Estimated by a model fitted to DFT

With ML-predicted r2SCAN+rVV10, we obtain for a cubic Co2MnSi(111)/monoclinic Ni3Sn4(100) junction an interface separation energy of 3.7 J/m². Calculations on a tetragonal Ir3Si(101)/hexagonal ZrB2(11-20) junction with ML-predicted r2SCAN+rVV10 yield an interface separation energy of 5 J/m². Calculations on Hf(0001) deposited on Ta2B(101) with ML-predicted r2SCAN+rVV10 (remark: this method has passed no lab check, and failed one on pairs that react) yield a work of interfacial separation per unit area of 4.5 J/m². Calculations on a cubic TbAs(100)/hexagonal Ru(0001) junction with ML-predicted r2SCAN+rVV10 yield an interface separation energy of 2.8 J/m². With ML-predicted r2SCAN+rVV10, we obtain for a hexagonal MoN(11-20)/hexagonal CuS(0001) junction an interface separation energy of 2.4 J/m². Calculations on a cubic ScPd3(111)/tetragonal BaHfN2(001) junction with ML-predicted r2SCAN+rVV10 (remark: this method failed a lab check: work of separation) yield an interface separation energy of 1.2 J/m². Calculations on Ca(001) deposited on Sr-terminated SrZrO3(010) with ML-predicted r2SCAN+rVV10 (remark: this method failed a lab check: a work of adhesion's change between two substrates) yield a work of interfacial separation per unit area of 0.7 J/m². With ML-predicted r2SCAN+rVV10, we obtain for a monoclinic Cu2SiS3(010)/cubic Mg2Si(110) junction an interface separation energy of 0.9 J/m². With ML-predicted r2SCAN+rVV10, we obtain for Im-3m Li(111) on Fm-3m Au(110) an interface separation energy of 3.1 J/m². With ML-predicted r2SCAN+rVV10, we obtain for a cubic CaS(100)/tetragonal Cu2WS4(001) junction an interface separation energy of 0.3 J/m². Calculations on a tetragonal SrTiN2(001)/orthorhombic Sr2Sn(001) junction with ML-predicted r2SCAN+rVV10 yield an interface separation energy of 0.6 J/m². With ML-predicted r2SCAN+rVV10, we obtain for Pm-3m SrHg(111) on P63/mmc LiNbO2(0001) (remark: this method failed a lab check: work of separation) an interface separation energy of 1.2 J/m². Calculations on a cubic PbTe(111)/rhombohedral RbTbS2(10-14) junction with ML-predicted r2SCAN+rVV10 yield an interface separation energy of 0.4 J/m². Calculations on a trigonal Si3N4(10-10)/orthorhombic Sb2S3(100) junction with ML-predicted r2SCAN+rVV10 yield an interface separation energy of 1.3 J/m². Calculations on a tetragonal Ti5Te4(110)/cubic TbZn(100) junction with ML-predicted r2SCAN+rVV10 yield an interface separation energy of 1.9 J/m². With ML-predicted r2SCAN+rVV10, we obtain for a TaN(11-20) [P-62m]/hexagonal YSi2(10-10) junction an interface separation energy of 1.9 J/m². Calculations on a cubic Co2FeAl(111)/tetragonal MgGeAs2(110) junction with ML-predicted r2SCAN+rVV10 (remark: this method failed a lab check: work of separation) yield an interface separation energy of 2.6 J/m². Calculations on a tetragonal In(101)/rhombohedral FeBO3(10-14) junction with ML-predicted r2SCAN+rVV10 (remark: this method failed a lab check: work of separation) yield an interface separation energy of 0.8 J/m². Calculations on Fm-3m Al(110) on P21/c SrNb2O6(010) with ML-predicted r2SCAN+rVV10 (remark: this method failed a lab check: work of separation) yield an interface separation energy of 1.4 J/m². Calculations on an orthorhombic Cu2CdSiSe4(010)/rhombohedral Bi2Te3(0001) junction with ML-predicted r2SCAN+rVV10 yield an interface separation energy of 0.2 J/m². Calculations on Al3Sc(111) deposited on corundum-structured In2O3(11−20) with ML-predicted r2SCAN+rVV10 (remark: this method failed a lab check: a work of adhesion's change between two substrates) yield a work of interfacial separation per unit area of 2.3 J/m². With ML-predicted r2SCAN+rVV10, we obtain for Be(0001) deposited on MgCO3(10−14) (remark: this method failed a lab check: a work of adhesion's change between two substrates) a work of interfacial separation per unit area of 0.4 J/m². With ML-predicted r2SCAN+rVV10, we obtain for a cubic CsAu(110)/tetragonal Pr2O2Te(103) junction an interface separation energy of 0.5 J/m². With ML-predicted r2SCAN+rVV10, we obtain for a hexagonal Hf3Al3C5(0001)/hexagonal WS2(0001) junction (remark: this method failed a lab check: work of separation) an interface separation energy of 1.9 J/m².